{"formula": "SnSe(100) [Pnma]/SnWO4(110) [Pnna] interface", "xc": "ML-r2SCAN+rVV10 with HSE06 band edges", "valence band lineup (film measured from the substrate) [eV]": 1.4}
{"formula": "Rb2Cd3SnP4", "sg": "Cm", "xc": "ML-r2SCAN+rVV10", "modulus of rigidity (G) [GPa]": 21}
{"formula": "strontium thulium niobium oxide (Sr2TmNbO6)", "sg": "Imm2, No. 44", "case": "(112) face", "xc": "ML-r2SCAN+rVV10", "surface energy per unit area [J m-2]": 1.4}
{"formula": "intermetallic Fe4Mg", "sg": "I4/m, No. 87", "case": "vacancy-mediated Fe self-diffusion, path: the easiest", "xc": "ML-r2SCAN on a learned potential's paths", "migration barrier Em [eV]": 0.6}
{"formula": "CoSi3Bi2W12", "sg": "I4/mmm", "xc": "ML-r²SCAN", "free-carrier plasma frequency [eV]": 3.3}
{"formula": "intermetallic Y4IrGa", "sg": "F-43m, No. 216", "case": "gallium–iridium anti-site defect pair, charge: 0", "xc": "ML-r²SCAN", "defect formation energy E_form of a closely spaced antisite pair [eV]": 1.1}
{"formula": "silver yttrium telluride (Ag3YTe3)", "sg": "R-3, No. 148", "case": "(0001) face", "xc": "ML-r²SCAN", "surface energy per unit area [J m-2]": 0.2}
{"formula": "Nb3Mo2Pb3C", "sg": "P63/mcm", "case": "(11-20) surface", "xc": "ML-r²SCAN", "electron work function [eV]": 4.2}
{"formula": "intermetallic CaNiOs", "sg": "Pnma, No. 62", "xc": "ML-r²SCAN", "estimated bandgap [eV]": 0.0}
{"formula": "Ti2Ni5AlB2", "sg": "P4/mbm", "xc": "ML-r²SCAN", "free-carrier plasma frequency [eV]": 3.5}
{"formula": "Ru host with Hg solute at T = 900 K", "xc": "ML-r²SCAN", "free energy change per solute atom on segregation from the bulk to grain boundaries [eV]": -0.9}
{"formula": "Mg(0001) on Pt2Si(101) (ThH2 structure)", "xc": "ML-r2SCAN+rVV10", "remark": "this method failed a lab check", "work of separation [J m-2]": 2.5}